Neural-network predictions for known or invented materials (not simulated directly):

body-centered tetragonal In(101)/tetragonal CdZnTe₂(100) [zincblende (110)] stack / ML-r2SCAN+rVV10 with HSE06 band edges (remark: this method failed a lab check) / Schottky barrier Φ_n 0.83 eV
a-ZrO₂/Pb₃Tc interface / ML-r²SCAN (remark: a learned potential made the glass; this method failed a lab check) / Φ_m,eff 4.14 eV
Ba3TiS5 (I4/mcm), Cl on S's site, in the growth that favours it most / ML-r2SCAN+rVV10 with HSE06 band edges (remark: further charges may be stable) / formation energy ΔE_f with the Fermi level at the center of the bandgap -0.35 eV
Gd1 K1 S2 (0001) (R3̄m), from the bulk band edges / ML-r2SCAN+rVV10 / ionisation energy 2.18 eV
As7 Ge3 Se7 V7 (1 1 2) (I222), from the bulk band edges / ML-HSE06 / ionisation energy 5.36 eV
Nd2Co3BP3Pd (P3m1), (10-13) surface / ML-r²SCAN / E_vac − E_F 3.83 eV
crystalline W3TaN4 on amorphous SiO2 / ML-r²SCAN (remark: a learned potential made the glass; this method failed a lab check) / Φ_m,eff 4.95 eV
Bi2 Ge1 S4 (R3̄m) / ML-r2SCAN+rVV10 / electron band mass 0.269 m₀
Fe3 Pd2 Pt3 (1 0 1̄) (P1̄) / ML-r²SCAN / E_vac − E_F 4.63 eV
Au5 Cu6 Ge1 (P1) / ML-r²SCAN / predicted bandgap energy 0.00 eV
ZrTa4TiAlC4 (P-4), Al migration by the interstitial mechanism, path: the easiest / ML-r2SCAN on a learned potential's paths / activation energy for migration 0.36 eV
amorphous C₄₇P₄₈Si₅ (mass density 2.314 g cm⁻³) / ML-r2SCAN+rVV10 (remark: a learned potential made the glass) / energy of formation from the elements 0.30 eV atom⁻¹
amorphous Ba53Al27W20 / ML-r²SCAN (remark: a learned potential made the glass) / density (d) 5.23 g cm⁻³
As2 Ga3 Ge1 P1 (Imm2) / ML-r²SCAN / high-frequency dielectric constant ε_∞ (r2SCAN) 12.0
In₀.₃₇₅Al₀.₆₂₅As₀.₆₂₅P₀.₃₇₅–Al₀.₇₅In₀.₂₅As heterointerface, (001) orientation, at the in-plane lattice constant of GaAs / ML-HSE06 with spin–orbit coupling (remark: this method failed a lab check) / CBO (In₀.₂₅Al₀.₇₅As relative to In₀.₃₇₅Al₀.₆₂₅As₀.₆₂₅P₀.₃₇₅) -0.02 eV
As1 F6 S2 (101̄2) (P6₃/mmc) / ML-r2SCAN+rVV10 / surface energy γ 0.13 J/m^2